ML estimates for materials that may not exist:

TiCoGe2 (Cmcm); ML-r²SCAN; imaginary dielectric function ε2 (interband only) at 2 eV 20.4